Estimated by a model fitted to DFT

Crystal, Space group, System, Functional, Remark, Result
HfZrO4, Pc, "single In atom replacing Zr and Zr substituting for Hf side by side, an ordered alloy", ML-predicted HSE06, -, fixed-charge binding energy (q = +1) 0.13 eV
In2O3, Ia-3, "Fe on the In site paired with a In vacancy [-1], bixbyite", ML-estimated r2SCAN, -, migration barrier 2.34 eV
α-Al2O3, -, La in place of one Al atom paired with a C_i interstitial, estimated HSE06, -, binding energy (positive if they attract) (La_Al(0) + C_i(+4) → La_Al–C_i(+4)) 0.88 eV
litharge-type SnO, -, vacancy on the O sublattice with Ta occupying one Sn site as its nearest neighbour, estimated HSE06, shallow levels aren't counted, +3/+1 charge-state transition energy above the VBM 0.08 eV